Ba3Nb2O8 (space group P41) | ML-r2SCAN, quasi-harmonic to first order | direction-averaged linear expansion coefficient α_L(300 K) computed with the r2SCAN functional: 12.6 ppm/K
InPO4 (space group Cmcm, orthorhombic) | ML-r2SCAN, quasi-harmonic to first order | direction-averaged linear expansion coefficient α_L(300 K) computed with the r2SCAN functional: 6.5 ppm/K
Sr4Ge3O10 (space group I4/mmm, tetragonal) | ML-r2SCAN | orientation-averaged linear expansion coefficient α(300 K): 10.4 ppm/K
Ag2Zn2SiO5 (space group P21/c, monoclinic) | ML-r2SCAN, quasi-harmonic to first order | direction-averaged linear expansion coefficient α_L(300 K) computed with the r2SCAN functional: 6.1 ppm/K
NiMgVO4 (space group Cmcm) | ML-r2SCAN | orientation-averaged linear expansion coefficient α(300 K): 7.8 ppm/K
BiP (space group Pm) | ML-r2SCAN+rVV10, quasi-harmonic to first order | direction-averaged linear expansion coefficient α_L(300 K) computed with the r2SCAN functional: 10.6 ppm/K
MgY2S4 (space group Fd-3m, cubic) | ML-r2SCAN, quasi-harmonic to first order | direction-averaged linear expansion coefficient α_L(300 K) computed with the r2SCAN functional: 7.2 ppm/K
ScVWO7 (space group P-1) | ML-r2SCAN, quasi-harmonic to first order | direction-averaged linear expansion coefficient α_L(300 K) computed with the r2SCAN functional: 6.1 ppm/K
CrCoB2 (space group P1, triclinic) | ML-r2SCAN, quasi-harmonic to first order | direction-averaged linear expansion coefficient α_L(300 K) computed with the r2SCAN functional: 7.2 ppm/K
LiBa2GaGe2 (space group Ibam) | ML-r2SCAN+rVV10, quasi-harmonic to first order | direction-averaged linear expansion coefficient α_L(300 K) computed with the r2SCAN functional: 17.2 ppm/K
GeSiP2 (space group R3m, rhombohedral) | ML-r2SCAN | orientation-averaged linear expansion coefficient α(300 K): 6.8 ppm/K
YRu3B2 (space group P6/mmm, hexagonal) | ML-r2SCAN, quasi-harmonic to first order | direction-averaged linear expansion coefficient α_L(300 K) computed with the r2SCAN functional: 8.0 ppm/K
GaNi2HgGe (space group R3m, rhombohedral) | ML-r2SCAN | orientation-averaged linear expansion coefficient α(300 K): 16.3 ppm/K
Hf7Zr7B8C8N6 (space group Cmmm, orthorhombic) | ML-r2SCAN | orientation-averaged linear expansion coefficient α(300 K): 5.9 ppm/K
AsCO3 (space group Pnma, orthorhombic) | ML-r2SCAN, quasi-harmonic to first order | direction-averaged linear expansion coefficient α_L(300 K) computed with the r2SCAN functional: 24.6 ppm/K
Na2InAlS4 (space group I-4) | ML-r2SCAN+rVV10, quasi-harmonic to first order | direction-averaged linear expansion coefficient α_L(300 K) computed with the r2SCAN functional: 10.8 ppm/K
Nb2Ge (space group P-62m, hexagonal) | ML-r2SCAN, quasi-harmonic to first order | direction-averaged linear expansion coefficient α_L(300 K) computed with the r2SCAN functional: 7.4 ppm/K
Hf2Rh5PtB (space group Cm, monoclinic) | ML-r2SCAN, quasi-harmonic to first order | direction-averaged linear expansion coefficient α_L(300 K) computed with the r2SCAN functional: 7.9 ppm/K
FeCo3 (space group Pm-3m, cubic) | ML-r2SCAN, quasi-harmonic to first order | direction-averaged linear expansion coefficient α_L(300 K) computed with the r2SCAN functional: 10.9 ppm/K
Cs2Sr4Gd3Bi7O22 (space group P1, triclinic) | ML-r2SCAN, quasi-harmonic to first order | direction-averaged linear expansion coefficient α_L(300 K) computed with the r2SCAN functional: 9.6 ppm/K
SiB4As3 (space group I-42m, tetragonal) | ML-r2SCAN | orientation-averaged linear expansion coefficient α(300 K): 4.1 ppm/K
Lu2ZrS5 (space group Cmc21, orthorhombic) | ML-r2SCAN, quasi-harmonic to first order | direction-averaged linear expansion coefficient α_L(300 K) computed with the r2SCAN functional: 7.5 ppm/K
C18O21N4 (space group R32, rhombohedral) | ML-r2SCAN, quasi-harmonic to first order | direction-averaged linear expansion coefficient α_L(300 K) computed with the r2SCAN functional: 21.3 ppm/K
Cu6Be5 (space group C2/c, monoclinic) | ML-r2SCAN | orientation-averaged linear expansion coefficient α(300 K): 13.4 ppm/K
In7AlP8 (space group F-43m) | ML-r2SCAN | orientation-averaged linear expansion coefficient α(300 K): 4.8 ppm/K
LaYTa (space group I41md, tetragonal) | ML-r2SCAN | orientation-averaged linear expansion coefficient α(300 K): 8.3 ppm/K
SrRhMg2 (space group R-3m, rhombohedral) | ML-r2SCAN | orientation-averaged linear expansion coefficient α(300 K): 14.8 ppm/K
La3AlO6 (space group Cmc21, orthorhombic) | ML-r2SCAN, quasi-harmonic to first order | direction-averaged linear expansion coefficient α_L(300 K) computed with the r2SCAN functional: 9.3 ppm/K
ZnSiO3 (space group Ibam, orthorhombic) | ML-r2SCAN, quasi-harmonic to first order | direction-averaged linear expansion coefficient α_L(300 K) computed with the r2SCAN functional: 3.0 ppm/K
MnAg7 (space group Fm-3m, cubic) | ML-r2SCAN | orientation-averaged linear expansion coefficient α(300 K): 19.5 ppm/K
Ta3Nb6Pt2AuC3 (space group Cmcm, orthorhombic) | ML-r2SCAN | orientation-averaged linear expansion coefficient α(300 K): 6.4 ppm/K
Ti17Al12 (space group I-43m, cubic) | ML-r2SCAN | orientation-averaged linear expansion coefficient α(300 K): 8.9 ppm/K